| crystal | space group | functional | linear spin-splitting coefficient of the conduction band [eV Å] |
|---|---|---|---|
| C8H12NO5AsMo2 | P21/m | ML-r2SCAN with spin–orbit coupling | 0.0000 |
| KBi(SO4)2 | R-3 | ML-r2SCAN with spin–orbit coupling | 0.0000 |
| UNbAg2AsO9 | Pmmn | ML-r2SCAN with spin–orbit coupling | 0.0000 |
| GdTl2As2At3Au4 | C2 | ML-r2SCAN with spin–orbit coupling | 0.7651 |
| La4Sb2O9 | P1 | ML-r2SCAN with spin–orbit coupling | 0.1013 |
| ZnAl2Te4 | I-4 | ML-r2SCAN with spin–orbit coupling | 0.1537 |
| CaTiMoO6 | P-31c | ML-r2SCAN with spin–orbit coupling | 0.0000 |
| TlPbZrTaO6 | Pmn21 | ML-r2SCAN with spin–orbit coupling | 0.2669 |
| ZnIn2HBr11 | P21/c | ML-r2SCAN with spin–orbit coupling | 0.0000 |
| Cs9K3Te4Cl3F | Pm | ML-r2SCAN with spin–orbit coupling | 0.0896 |
| C12H20Ge2O2 | P2_1/c | ML-r2SCAN with spin–orbit coupling | 0.0000 |
| CsLi2TaSe4 | Ama2 | ML-r2SCAN with spin–orbit coupling | 0.1720 |
| AlAsS4 | P222 | ML-r2SCAN with spin–orbit coupling | 0.0602 |
| RbAgThSe3 | Cmcm | ML-r2SCAN with spin–orbit coupling | 0.0000 |
| La2MgO6 | P4_2/mnm | ML-r2SCAN with spin–orbit coupling | 0.0000 |
| C6H8Li2O10S2 | P-1 | ML-r2SCAN with spin–orbit coupling | 0.0000 |